Machine-learning estimates, not calculations

At the ML-HSE06 level, Ni on Ga's site next to Sc on Ga's site in zinc-blende GaAs shows a binding energy with the Fermi level at the conduction band's bottom of -0.01 eV. According to estimated r2SCAN, H_int in charge state -1 in Ga2O3 (β-phase) has an activation energy for migration of 1.03 eV. At the ML-predicted HSE06 level, Ga on C's site next to In on C's site in cubic diamond (C) (remark: shallow levels aren't counted) shows a ε(+1/0) referenced to the valence band edge of 0.79 eV. At the surrogate HSE06 level, P on O's site next to interstitial C in rutile SnO2 (space group P42/mnm) shows a binding energy (positive if they attract) (P_O(+3) + C_i(+4) → P_O–C_i(+7)) of -2.49 eV.